CoAl(110)/TiB(101) (FeB type)
functional: ML-r2SCAN+rVV10
remark: this method failed a lab check
interfacial work of separation: 3.8 J/m²

TiN(001)/MoO2(−101) (tugarinovite type)
functional: ML-r2SCAN+rVV10
remark: this method failed a lab check
interfacial work of separation: 1.5 J/m²

Cu3Au(111)/NiSi2(110) (fluorite type)
functional: ML-r2SCAN+rVV10
remark: this method failed a lab check
interfacial work of separation: 2.7 J/m²

Tl(0001)/Si-terminated RuSi(111) (caesium chloride type)
functional: ML-r2SCAN+rVV10
remark: this method failed a lab check
interfacial work of separation: 1.5 J/m²